Estimates for ideal, clean interfaces

1. I4/mmm MoSi2(110) on P63/mmc MoSe2(0001): ML-predicted r2SCAN+rVV10 (remark: this method failed a lab check: work of separation) work of separation 0.71 J/m²
2. film of P63/mmc Hf(0001) on P41212 SiO2(101): ML-predicted r2SCAN+rVV10 (remark: this method failed a lab check: work of separation) work of separation 3.02 J/m²
3. P6/mmm LaCu2(0001) on P63/mmc SrCuAs(0001): ML-predicted r2SCAN+rVV10 (remark: this method failed a lab check: work of separation) work of separation 1.17 J/m²
4. film of Pnma ZrGe(001) on Pmmn TaNi3(010): ML-predicted r2SCAN+rVV10 work of separation 3.58 J/m²
5. Fm-3m GeTe(100) on F-43m LuNiSb(100): ML-predicted r2SCAN+rVV10 work of separation 1.88 J/m²
6. film of Pm-3n Nb3Au(110) on Pca21 ZrO2(100): ML-predicted r2SCAN+rVV10 (remark: this method failed a lab check: work of separation) work of separation 2.58 J/m²
7. Fm-3m Cu(111) on I-42d AgGaS2(110): ML-predicted r2SCAN+rVV10 (remark: this method failed a lab check: work of separation) work of separation 1.42 J/m²
8. Pm-3m HoTl(110) on Pm-3m HoHg(111): ML-predicted r2SCAN+rVV10 work of separation 2.01 J/m²
9. film of Pm-3m ScRh3(100) on P4/nmm LaCuOSe(101): ML-predicted r2SCAN+rVV10 (remark: this method failed a lab check: work of separation) work of separation 2.09 J/m²
10. film of R-3m RbTbSe2(10-14) on Pnma SrCaSi(001): ML-predicted r2SCAN+rVV10 work of separation 0.73 J/m²
11. P63/mmc C(0001) on Fm-3m PrH2(111): ML-predicted r2SCAN+rVV10 work of separation 0.71 J/m²
12. Ir(001)–HfSiO4(100) interface: ML-predicted r2SCAN+rVV10 (remark: this method failed a lab check: a work of adhesion's change between two substrates) work of separation 1.12 J/m²
13. Cu3Au(111)–LiTaO3(11−20) interface: ML-predicted r2SCAN+rVV10 (remark: this method failed a lab check: a work of adhesion's change between two substrates) work of separation 0.93 J/m²
14. film of P4/mmm TaRu(110) on I4/mcm Ta2B(001): ML-predicted r2SCAN+rVV10 work of separation 5.21 J/m²
15. Pm-3m SrMg(100) on R-3m GaGeTe(0001): ML-predicted r2SCAN+rVV10 (remark: this method failed a lab check: work of separation) work of separation 1.14 J/m²
16. film of I41/amd Sn(110) on R-3m Bi2Te2S(0001): ML-predicted r2SCAN+rVV10 (remark: this method failed a lab check: work of separation) work of separation 0.34 J/m²
17. film of P4/mmm SrNb4O6(001) on P4/mmm BaNb4O6(001): ML-predicted r2SCAN+rVV10 work of separation 2.66 J/m²
18. film of Pnma LaLuO3(100) on Pm-3m BaSnO3(110): ML-predicted r2SCAN+rVV10 work of separation 2.98 J/m²
19. I4/mcm Ta5Ge3(101) on P42/mnm MoO2(101): ML-predicted r2SCAN+rVV10 work of separation 3.32 J/m²
20. film of Pm-3m CuAu3(100) on P42/mnm GeO2(100): ML-predicted r2SCAN+rVV10 (remark: this method failed a lab check: work of separation) work of separation 0.8 J/m²
21. film of P-62m CaP(10-10) on Pbam Bi2Al4O9(010): ML-predicted r2SCAN+rVV10 work of separation 1.54 J/m²
22. Sr(001)–polar orthorhombic hafnia-structured HfO2(100) interface: ML-predicted r2SCAN+rVV10 (remark: this method failed a lab check: a work of adhesion's change between two substrates) work of separation 1.36 J/m²
23. Fd-3m ZrW2(110) on Fm-3m ThO2(110): ML-predicted r2SCAN+rVV10 (remark: this method failed a lab check: work of separation) work of separation 2.09 J/m²
24. film of Pmmn Cu3Sn(100) on Pm-3m MgAu(100): ML-predicted r2SCAN+rVV10 work of separation 2.05 J/m²